Properties predicted by machine learning for possibly hypothetical materials (not first-principles results)

Compound; Functional; Remark; Ec(InP) - Ec(Ge0.9375Sn0.0625) [eV]
interface of Sn0.0625Ge0.9375 with InP grown on In0.375Ga0.625As(001); ML-HSE06+SOC; this method failed a lab check; 0.2